Estimates, from a fitted model

Bear in mind that Ga6As has an ML-estimated bulk modulus K of 55 gigapascals.
The material of interest, Sb$_4$H$_4$BrNO$_6$, has an ML-estimated bulk modulus of 28.7 GPa.
The ML-estimated bulk modulus B of V2MoRuO10 is on the order of 42 gigapascals.
The ML-estimated bulk modulus of SmV$_{0.96}$P$_{0.04}$O$_4$ is roughly 152 GPa.
OK so Ba$_2$GeO$_4$ has an ML-estimated bulk modulus K of 73 GPa.
Here we consider Ag$_2$In$_2$CdZn$_3$Te$_8$, which has an ML-estimated bulk modulus of 39.9 GPa.
Slide 4: Au$_{0.12}$Pd$_{0.88}$Te$_2$ at a glance
ML-estimated bulk modulus: 63 GPa
Update: AlNbNiC (P6$_3$/mmc, no. 194) ML-estimated bulk modulus is 150 GPa.
Among its properties, Hg$_3$Al$_2$Ge$_6$O$_{18}$ has an ML-estimated volume modulus of 133 GPa.
GdPd3Sn0.2625Si0.0875 -> ML-estimated bulk modulus K: 112 GPa